VPt/InP(001) stack by ML-r2SCAN → γ_int 0.59 J m-2
TiN on 4H-SiC(0001) by ML-r2SCAN → γ_int 1.05 J m-2
Lu5Si3 on GaN(000-1) by ML-r2SCAN → γ_int -0.23 J m-2
YCu₂/InAs(110) stack by ML-r2SCAN → γ_int -0.82 J m-2
Nb₃Sn/ZnO(101̄0) stack by ML-r2SCAN → γ_int 0.24 J m-2
V₂AlC/InAlAs₂(001) stack by ML-r2SCAN → γ_int 0.93 J m-2
VP₄/α-Ga₂O₃(0001) stack by ML-r2SCAN → γ_int 1.01 J m-2
HfSi/Ga₂AsSb(001) stack by ML-r2SCAN → γ_int 0.97 J m-2